Machine-learning estimates, not calculations

a film of Ni$_{3}$S$_{2}$(10$\bar{1}$1) on SnF$_{3}$(100) was studied in ML-r²SCAN+rVV10 (remark: this method failed a lab check: work of separation), where its work per unit area to separate the interface into two free surfaces equals 0.43 J/m^2.

Within ML-r²SCAN+rVV10, a film of Nb(100) on Ti$_{5}$Se$_{4}$(110) is found to have a work per unit area to separate the interface into two free surfaces of 2.37 J/m^2.

Pm-3m YMg(110) on Im-3m W(111) was studied in ML-r²SCAN+rVV10, where its work per unit area to separate the interface into two free surfaces equals 3.21 J/m^2.

Within ML-r²SCAN+rVV10, a film of NbAu$_{2}$(10$\bar{1}$0) on Mo$_{5}$Si$_{3}$(110) is found to have a work per unit area to separate the interface into two free surfaces of 4.49 J/m^2.